| Compound | Symmetry | Method | Bulk modulus [GPa] |
|---|---|---|---|
| C<sub>11</sub>H<sub>9</sub>ClN<sub>4</sub>O<sub>4</sub> | No. 2 | ML-r²SCAN+rVV10 | 14.9 |
| FeNi<sub>2</sub>YSr<sub>2</sub>O<sub>7</sub> | No. 46 | ML-r²SCAN+U | 127 |